Output of a DFT surrogate for materials that may not exist.

With ML-r2SCAN+rVV10, we obtain for bilayer Sb2SSe2 (remark: this method failed a lab check) a work of separation of 0.300 J/m².

Calculations on a two-layer CoPtTe₄ slab with ML-r2SCAN+rVV10 (remark: this method failed a lab check) yield a work of separation of 0.720 J/m².

With ML-r2SCAN+rVV10, we obtain for a two-layer MoAg₂S₄ slab (remark: this method failed a lab check) a work of separation of 0.247 J/m².

With ML-r2SCAN+rVV10, we obtain for a two-layer InHBr₂ slab (remark: this method failed a lab check) a work of separation of 0.179 J/m².

Calculations on bilayer CuSe2F with ML-r2SCAN+rVV10 (remark: this method failed a lab check) yield a work of separation of 0.341 J/m².

With ML-r2SCAN+rVV10, we obtain for bilayer TlBr3 (remark: this method failed a lab check) a work of separation of 0.208 J/m².

With ML-r2SCAN+rVV10, we obtain for a two-layer BiS₂ slab (remark: this method failed a lab check) a work of separation of 0.374 J/m².

With ML-r2SCAN+rVV10, we obtain for bilayer InGeTe (remark: this method failed a lab check) a work of separation of 0.253 J/m².

Calculations on a two-layer InSb₂S₄Cl slab with ML-r2SCAN+rVV10 (remark: this method failed a lab check) yield a work of separation of 0.412 J/m².

Calculations on a two-layer NiSeI₂ slab with ML-r2SCAN+rVV10 (remark: this method failed a lab check) yield a work of separation of 0.261 J/m².

Calculations on bilayer Mn3Te4 with ML-r2SCAN+rVV10 (remark: this method failed a lab check) yield a work of separation of 0.505 J/m².

With ML-r2SCAN+rVV10, we obtain for a two-layer PI₃ slab (remark: this method failed a lab check) a work of separation of 0.202 J/m².